formula  symmetry  case  theory  remark  result
P41212 TeO2(100) on R-3m RbSmSe2(10-14)  -  -  ML-r2SCAN+rVV10 with HSE06 band edges  4f levels left out  CBO (TeO2 − RbSmSe2) 0.06 eV
ordered LaMn2CuAs0.5P2.5  P-3  -  ML-r2SCAN+rVV10  -  elastic modulus c13 46 GPa
CaRh2P3  P6/mmm  -  ML-r²SCAN  -  Debye temperature TD 433 K
Na3Y2AcS6  P2_1/c  neutral point defect v_S, sulfur chemical potential at its upper limit  ML-r2SCAN+rVV10  -  energy of formation with atoms fixed at their unrelaxed positions 5.2 eV